# Properties predicted by machine learning (not simulated directly)

Ba7RaCa8Hg8P16 (Cmc21), Ag on Hg's site, in the growth that favours it most
functional: ML-r²SCAN+rVV10 with HSE06 band edges
remark: further charges may be stable
energy of defect formation with the Fermi level at the gap centre: 0.23 eV